Estimated by a model fitted to DFT

According to ML-estimated r²SCAN+rVV10, P-3m1 TiTe2(0001) on R-3m PtTe(0001) has a work of separation of 0.5 J/m².